Learned estimates of DFT results for possibly hypothetical materials (not first-principles results)

Task: estimate the ML model of a dielectric-dependent hybrid + SOC result for the junction between β-Al₀.₅Ga₁.₅O₃ and β-Al₀.₅In₀.₂₅Ga₁.₂₅O₃ grown on β-Al₁.₂₅Ga₀.₇₅O₃(010) (remark: this method failed a lab check).
Answer: electron barrier from the first layer into the second -0.34 eV

Task: estimate the ML model of a dielectric-dependent hybrid + SOC result for the junction between SrHf₀.₅Ti₀.₅O₃ and KTa₀.₂₅Nb₀.₇₅O₃ grown on SrTiO₃(001) (remark: this method failed a lab check).
Answer: electron barrier from the first layer into the second -1.59 eV

Task: estimate the ML model of a dielectric-dependent hybrid + SOC result for the junction between LaScO₃ and LaLuO₃ grown on LaLuO₃(001) (remark: this method failed a lab check).
Answer: electron barrier from the first layer into the second 0.84 eV

Task: estimate the ML model of a dielectric-dependent hybrid + SOC result for the junction between SrTiO₃ and La₀.₅Bi₀.₅LuO₃ grown on KTaO₃(001) (remark: this method failed a lab check).
Answer: electron barrier from the first layer into the second 1.31 eV

Task: estimate the ML model of a dielectric-dependent hybrid + SOC result for β-Al0.25In0.25Ga1.5O3/β-Al1.25Ga0.75O3 on β-Al0.5Ga1.5O3(−201) (remark: this method failed a lab check).
Answer: electron barrier from the first layer into the second 0.97 eV

Task: estimate the ML model of a dielectric-dependent hybrid + SOC result for BiScO3/PbSnO3 on KTa0.75Nb0.25O3(001) (remark: this method failed a lab check).
Answer: electron barrier from the first layer into the second -0.63 eV

Task: estimate the ML model of a dielectric-dependent hybrid + SOC result for Sr0.5Ca0.5Hf0.25Sn0.75O3/Sr0.5Pb0.5Sn0.5Ti0.5O3 on KNbO3(001) (remark: this method failed a lab check).
Answer: electron barrier from the first layer into the second -0.24 eV

Task: estimate the ML model of a dielectric-dependent hybrid + SOC result for KTa0.5Nb0.5O3/SrZr0.75Sn0.25O3 on K0.5Na0.5NbO3(001) (remark: this method failed a lab check).
Answer: electron barrier from the first layer into the second 2.74 eV

Q: What does an ML model of a dielectric-dependent hybrid + SOC give for the junction between BaTiO₃ and SrHfO₃ grown on Ba₀.₅Pb₀.₅TiO₃(001) (remark: this method failed a lab check)?
A: The electron barrier from the first layer into the second is 2.39 eV.

Q: What does an ML model of a dielectric-dependent hybrid + SOC give for β-Ga2O3/β-Al0.25Ga1.75O3 on β-AlIn0.25Ga0.75O3(−201) (remark: this method failed a lab check)?
A: The electron barrier from the first layer into the second is 0.18 eV.

Q: What does an ML model of a dielectric-dependent hybrid + SOC give for the junction between SrZrO₃ and SrSnO₃ grown on KTaO₃(001) (remark: this method failed a lab check)?
A: The electron barrier from the first layer into the second is -1.63 eV.

Q: What does an ML model of a dielectric-dependent hybrid + SOC give for the junction between Sr₀.₅Pb₀.₅Hf₀.₂₅Sn₀.₇₅O₃ and KTa₀.₇₅Nb₀.₂₅O₃ grown on Sr₀.₅Pb₀.₅SnO₃(001) (remark: this method failed a lab check)?
A: The electron barrier from the first layer into the second is -1.40 eV.

Task: estimate the ML model of a dielectric-dependent hybrid + SOC result for KNbO3/AgNbO3 on PrScO3(001) (remark: this method failed a lab check).
Answer: electron barrier from the first layer into the second -0.01 eV

Q: What does an ML model of a dielectric-dependent hybrid + SOC give for the junction between β-Al₀.₂₅In₀.₅Ga₁.₂₅O₃ and β-AlIn₀.₅Ga₀.₅O₃ grown on β-AlGaO₃(001) (remark: this method failed a lab check)?
A: The electron barrier from the first layer into the second is 0.32 eV.

Task: estimate the ML model of a dielectric-dependent hybrid + SOC result for the junction between SrZrO₃ and NaSbO₃ grown on PrScO₃(001) (remark: this method failed a lab check).
Answer: electron barrier from the first layer into the second -3.24 eV

Task: estimate the ML model of a dielectric-dependent hybrid + SOC result for the junction between Sr₀.₅Pb₀.₅SnO₃ and Ba₀.₅Pb₀.₅TiO₃ grown on NaNbO₃(001) (remark: this method failed a lab check).
Answer: electron barrier from the first layer into the second -0.63 eV

Task: estimate the ML model of a dielectric-dependent hybrid + SOC result for CaZr0.5Hf0.5O3/PbSnO3 on CaZr0.5Hf0.5O3(001) (remark: this method failed a lab check).
Answer: electron barrier from the first layer into the second -2.34 eV

Q: What does an ML model of a dielectric-dependent hybrid + SOC give for the junction between SrSnO₃ and CaSnO₃ grown on BaTiO₃(001) (remark: this method failed a lab check)?
A: The electron barrier from the first layer into the second is 0.25 eV.

Task: estimate the ML model of a dielectric-dependent hybrid + SOC result for the junction between LaAl₀.₇₅Sc₀.₂₅O₃ and Sr₀.₅Ca₀.₅ZrO₃ grown on Ca₀.₅Pb₀.₅HfO₃(001) (remark: this method failed a lab check).
Answer: electron barrier from the first layer into the second -0.45 eV

Task: estimate the ML model of a dielectric-dependent hybrid + SOC result for YScO3/PbHf0.25Ge0.75O3 on SrTiO3(001) (remark: this method failed a lab check).
Answer: electron barrier from the first layer into the second -2.93 eV

Q: What does an ML model of a dielectric-dependent hybrid + SOC give for the junction between β-In₀.₅Ga₁.₅O₃ and β-In₀.₂₅Ga₁.₇₅O₃ grown on β-Al₁.₅In₀.₂₅Ga₀.₂₅O₃(001) (remark: this method failed a lab check)?
A: The electron barrier from the first layer into the second is 0.20 eV.

Q: What does an ML model of a dielectric-dependent hybrid + SOC give for the junction between β-Al₀.₇₅In₀.₂₅GaO₃ and β-Al₁.₅In₀.₅O₃ grown on β-Ga₂O₃(001) (remark: this method failed a lab check)?
A: The electron barrier from the first layer into the second is 0.37 eV.

Task: estimate the ML model of a dielectric-dependent hybrid + SOC result for the junction between NaSbO₃ and CaHfO₃ grown on LaAl₀.₇₅Ga₀.₂₅O₃(001) (remark: this method failed a lab check).
Answer: electron barrier from the first layer into the second 3.50 eV

Q: What does an ML model of a dielectric-dependent hybrid + SOC give for the junction between CaSnO₃ and YInO₃ grown on SrGeO₃(001) (remark: this method failed a lab check)?
A: The electron barrier from the first layer into the second is 0.57 eV.